Values estimated by a neural network for possibly hypothetical materials (not first-principles results)

ML-r2SCAN run on rhombohedral strontium bismuth hafnium oxide SrBi2HfO6 in R3 finished: density of states effective mass of holes = 11.0 mₑ
ML-r²SCAN+U run on monoclinic yttrium tantalum oxide YTa2O4 in C2 finished: density of states effective mass of holes = 2.86 mₑ
ML-r²SCAN+U+rVV10 run on tetragonal calcium iron iodide CaFeI4 in I-4 finished: density of states effective mass of holes = 7.1 mₑ
ML-r²SCAN+U run on rhombohedral scandium vanadium oxide ScVO3 in R-3 finished: density of states effective mass of holes = 12.9 mₑ
ML-r²SCAN+rVV10 run on orthorhombic Ba5Sn3Sb6As2 in Pna21 finished: density of states effective mass of holes = 1.10 mₑ
ML-r2SCAN run on Cs2Tl2CoBi2F12 in P21/m finished: density of states effective mass of holes = 10.1 mₑ
ML-r²SCAN+rVV10 run on orthorhombic HgMg2SeTe2 in Cmc21 finished: density of states effective mass of holes = 1.71 mₑ
ML-r²SCAN+rVV10 run on triclinic As2H18F6N8O2Si in P-1 finished: density of states effective mass of holes = 11.2 mₑ
ML-r2SCAN run on rhombohedral potassium thulium sulfide KTmS2 in R-3m finished: density of states effective mass of holes = 1.67 mₑ
ML-r2SCAN run on orthorhombic Ho(RuO3)F in Pnma finished: density of states effective mass of holes = 9.8 mₑ
ML-r²SCAN+U run on trigonal NiPAsO6 in P-31c finished: density of states effective mass of holes = 12.8 mₑ
ML-r²SCAN+rVV10 run on triclinic N26F20O4 in P-1 finished: density of states effective mass of holes = 11.5 mₑ
ML-r²SCAN+rVV10 run on RbAsTeS2 in Immm finished: density of states effective mass of holes = 1.75 mₑ
ML-r²SCAN+rVV10 run on triclinic C12H14ClN3 in P-1 finished: density of states effective mass of holes = 9.0 mₑ
ML-r2SCAN run on Ga3Al2N5 in Cmc21 finished: density of states effective mass of holes = 2.76 mₑ
ML-r²SCAN+rVV10 run on Cs2Se in P63/mmc finished: density of states effective mass of holes = 2.08 mₑ